Estimates for ideal, clean interfaces

Calculations on Pm-3m TiRe(100) on I41/amd Mo2N(001) with ML-r2SCAN+rVV10 yield a work of separation (WoS) of 6.56 J/m².

With ML-r2SCAN+rVV10, we obtain for Pm-3m NbRh3(100) on P6/mmm LaZn5(0001) a work of separation (WoS) of 4.24 J/m².

With ML-r2SCAN+rVV10, we obtain for Pm-3n V3Si(110) on Fm-3m TiN(100) a work of separation (WoS) of 3.33 J/m².

With ML-r2SCAN+rVV10, we obtain for F-43m BN(110) on P42/mmc PtS(101) a work of separation (WoS) of 0.7 J/m².

With ML-r2SCAN+rVV10, we obtain for I4/mmm TaNi2(112) on Cmcm CaSO4(010) (remark: this method failed a lab check: work of separation) a work of separation (WoS) of 0.82 J/m².

With ML-r2SCAN+rVV10, we obtain for Ccce AuSn4(001) on I4_1/amd BaCu2O2(100) (remark: this method failed a lab check: work of separation) a work of separation (WoS) of 0.82 J/m².

With ML-r2SCAN+rVV10, we obtain for R-3m Ba2PCl(10-14) on I4/mmm Rb2HgO2(001) a work of separation (WoS) of 0.39 J/m².

With ML-r2SCAN+rVV10, we obtain for Pnma SrCaSi(001) on Pnma Sr2Si(001) a work of separation (WoS) of 1.48 J/m².